Read every value below as a machine-learned estimate of what the stated method would give, not as a calculation or measurement. Some random noise has been added.

The entry for the Al3Sc(111)-on-rock salt-type ZrC(001) interface carrying 8.3 atoms/nm² of N (remark: this method has passed no lab check, and failed one on pairs that react) records the surrogate r2SCAN+rVV10 work of adhesion (energy per area to part the interface into relaxed surfaces, leaving the impurity where the energy is lower) as 1.2 J/m2.
Turning to vanadium at an interstitial site at the interface between CaGe (CrB type) and Ge(110) (remark: an idealized interface), the surrogate r2SCAN interface segregation energy (referenced to the dopant inside the semiconductor, negative if the best interface site attracts it) amounts to -1.1 eV.
With the surrogate r2SCAN functional, the segregation energy (minimum dopant energy over interface sites minus its energy within the semiconductor) for interstitial Zr placed at the WP2-on-Si(111) interface (remark: an idealized interface) works out to -3.0 eV.
The entry for the Pt(001)/rutile-type IrO2(110) interface after the addition of Cr at 10.0 atoms per nm² (remark: this method has passed no lab check, and failed one on pairs that react) records the surrogate r2SCAN+rVV10 relaxed adhesion energy (work per area to split the interface, minimized over which surface keeps the impurity) as 4.7 J/m2.
For one Cl atom in an interstitial position at the interface of Ge(110) with an overlayer of WSi2 (remark: an idealized interface), the surrogate r2SCAN segregation energy (minimum dopant energy over interface sites minus its energy within the semiconductor) is -2.2 eV.
In the case of the Co_i defect at the boundary between SiGe(110) and a film of Ni (remark: an idealized interface), the interface segregation energy from surrogate r2SCAN is -1.43 eV.
Property: film-substrate work of separation (including relaxation, with the impurity remaining on the surface where it is more stable); system: Sn(100) on MoSi-ended A15-type Mo3Si(001) with 1.30 ML of Cl trapped beneath the film (remark: this method has passed no lab check, and failed one on pairs that react); surrogate r2SCAN+rVV10 value: about 1.42 J/m².
Surrogate HSE06 pair binding energy (energy of the isolated neutral defects minus that of the neutral pair) for rutile GeO2 containing a single Ge vacancy and a single La atom replacing Ge as nearest neighbours: 2.7 eV.
The surrogate r2SCAN+rVV10 relaxed separation energy per unit area for the Au(001)/Ru-ended caesium chloride-type RuSi(111) stack with F at a coverage of 0.59 ML between the layers (remark: this method has passed no lab check, and failed one on pairs that react) is about 0.5 J/m2.
Surrogate r2SCAN+rVV10 predicts the interfacial work of separation for the Os(0001)/monoclinic tungsten trioxide-type WO3(001) interface after the addition of 12.9 atoms of O per square nanometre (remark: this method failed a lab check: a work of adhesion's change between two substrates) to be 0.5 J/m².
Evaluating the neutral-pair binding energy for the 1NN complex of F at a site normally held by O with B occupying one Y site in bixbyite Y2O3 with surrogate HSE06 gives about 1.5 eV.
Within surrogate r2SCAN, the minimum segregation energy (interface minus semiconductor interior, at the most favourable site) for the ZrNi3/Si(001) heterointerface hosting Sn occupying one Si site (remark: an idealized interface) comes to -0.5 eV.
For a system consisting of a pair of adjacent defects in Si (Fd-3m) comprising a substitutional Sr atom and substitutional Nb on the Si site (remark: all defects neutral), the surrogate HSE06 binding energy is about 3.5 eV.
Surrogate HSE06 neutral-pair binding energy (positive when the pair is more stable than its separate neutral parts) for the nearest-neighbour configuration of Sr on the Ge sublattice and one Sr atom in place of a host Si atom in SiGe, ordered as zinc blende (the real alloy is random): about 2.2 eV.
With the surrogate r2SCAN functional, the dopant segregation energy for the Sc_i defect in the interfacial region of amorphous Lu0.8Ti0.2O1.6/Si(001) (remark: an idealized interface; a learned potential made the glass) works out to -2.4 eV.
Checked the surrogate HSE06 defect-defect binding energy for Au occupying one Si site with a vacancy left by a missing Si atom as its nearest neighbour in α-quartz SiO2 (remark: all defects neutral) and got 2.9 eV.
In surrogate HSE06, the neutral complex binding energy associated with interstitial O and Pt substituting for Si on neighbouring sites in SiGe, ordered as zinc blende (the real alloy is random) is 0.7 eV.
Q: What is the surrogate r2SCAN film-substrate work of separation (including relaxation, with the impurity remaining on the surface where it is more stable) for Cd(0001) in contact with V-ended VB2(0001) (aluminium diboride structure) across an interface containing 5.6 atoms/nm² of Zr (remark: not checked against measurements)? A: 2.39 J/m².
